Compound & Symmetry & System & Method & Remark & Result \\
\hline
bcc Hf & - & isolated Sn impurity & ML-DFT-r2SCAN & - & heat of solution with respect to the pure elemental solute -0.94 eV \\
C4H6N4O7 & P-1 & (101) surface, from the bulk band edges & ML-DFT-HSE06 & - & ionization potential 7.85 eV \\
Ba(110) on YOF(0001) (rhombohedral oxyfluoride structure) & - & - & ML-r2SCAN+rVV10 & this method failed a lab check & separation work 0.40 J/m^2 \\
Sr3PdAs2 & #62 & V(Sr) defect, optimal growth conditions for forming the defect & ML-r2SCAN with HSE06 band edges & further charges may be stable & defect formation enthalpy with the Fermi energy at midgap 1.11 eV \\
CuAu (101)/MgO (110) stack & - & - & ML-r2SCAN+rVV10 & this method failed a lab check & separation work 1.54 J/m^2 \\
La3ZrGeP2 & #156 & - & ML-DFT-r2SCAN & - & resistivity ρ at 300 K 105 μΩ-cm \\
Mg3Zr2Ga3 & #47 & - & ML-DFT-r2SCAN & - & predicted electronic band gap 0.00 eV \\
Rb2Cd5MnO8 & Cmcm & - & ML-r2SCAN+U & - & shear modulus 32.0 GPa \\
CaIn2Cl6 & #146 & - & ML-DFT-HSE06 & - & predicted electronic band gap 3.48 eV \\
Mg2Cr6NiAs5 & #54 & - & ML-DFT-r2SCAN & - & bulk modulus B0 81 GPa \\
Ga7AlAs8 & F-43m & S on As's site & an ML model of the study of a defect (r2SCAN, against HSE06's band edges) & further charges may be stable & ΔHf of the defect at EF = E_VBM + Eg/2 in its most favorable growth limit 0.62 eV \\
amorphous Zr55P17Ta19Cu9 & - & - & ML-DFT-r2SCAN & a learned potential made the glass & energy of formation -0.40 eV/atom \\
Ni9Y2O12 & #63 & - & ML-DFT-HSE06 & - & predicted electronic band gap 3.98 eV \\
InAlAs2 (001)/ScGa interface & - & - & ML-r2SCAN with HSE06 band edges & this method failed a lab check & electron Schottky barrier 0.30 eV \\
Ge (110)/PtGe2 interface & - & - & ML-r2SCAN with HSE06 band edges & this method failed a lab check & electron Schottky barrier 0.73 eV \\
HgAuF4 & #140 & - & ML-r2SCAN+U & - & predicted electronic band gap 1.38 eV \\
amorphous Si26.7Mg5Y3.9O64.3 & - & - & ML-DFT-HSE06 & a learned potential made the glass & predicted band gap including tail states 5.79 eV \\
amorphous Co50Al31Y19 oxynitride with 23% N & - & - & ML-r2SCAN with HSE06's shift & a learned potential made the glass; this method failed a lab check & predicted E_Tauc 3.63 eV \\
Cu11V8O32 & #2 & - & ML-r2SCAN+U & - & bulk modulus B0 80 GPa \\
In2BSe & R-3m & (0001) surface & ML-DFT-r2SCAN & - & workfunction 4.49 eV \\
Ge (001)/HfSn interface & - & - & ML-r2SCAN with HSE06 band edges & this method failed a lab check & electron Schottky barrier 0.48 eV \\
Co36Cu5SnPt3Rh9 & #44 & - & ML-DFT-r2SCAN & - & plasma frequency 4.03 eV \\
amorphous La91Ca9 oxide & - & - & ML-r2SCAN+rVV10 & a learned potential made the glass & mass per unit volume 5.96 g cm⁻³ \\
Al0.5625Ga0.4375P/Hg0.0625Zn0.9375Se on AlAs0.375Sb0.625(001) & - & - & ML-HSE06 + spin-orbit coupling & this method failed a lab check & ΔEc (Hg0.0625Zn0.9375Se relative to Al0.5625Ga0.4375P) 0.03 eV \\